Estimates for ideal, clean interfaces

cubic lanthanum bismuthide (100) grown on cubic silver(100)
functional: ML-predicted r2SCAN+rVV10
ideal work of separation: 1.34 J/m2

hexagonal V2GaC(0001) grown on tetragonal copper indium sulfide (110)
functional: ML-predicted r2SCAN+rVV10
remark: this method failed a lab check: work of separation
ideal work of separation: 3.1 J/m2

orthorhombic antimony selenide (100) grown on orthorhombic strontium stannate (001)
functional: ML-predicted r2SCAN+rVV10
ideal work of separation: 0.63 J/m2

hexagonal molybdenum monocarbide (11-20) grown on orthorhombic BaPdS2(110)
functional: ML-predicted r2SCAN+rVV10
remark: this method failed a lab check: work of separation
ideal work of separation: 1.7 J/m2

cubic BaMoO3(100) grown on hexagonal LaGa2(10-12)
functional: ML-predicted r2SCAN+rVV10
ideal work of separation: 2.2 J/m2

cubic Mo3Ga(100) grown on cubic iron monosilicide (100)
functional: ML-predicted r2SCAN+rVV10
remark: this method failed a lab check: work of separation
ideal work of separation: 4.28 J/m2

cubic gallium arsenide (110) grown on cubic gallium nitride (110)
functional: ML-predicted r2SCAN+rVV10
ideal work of separation: 1.26 J/m2

orthorhombic nickel monoboride (010) grown on orthorhombic Ti6Ge5(110)
functional: ML-predicted r2SCAN+rVV10
ideal work of separation: 3.04 J/m2